Neural-network predictions (not simulated directly).

When an AgLaOS(001)/Ca$_2$SiO$_4$(010) heterostructure is calculated with ML-r2SCAN+rVV10 with HSE06 band edges, the VBO (film − the substrate) is 2.24 eV.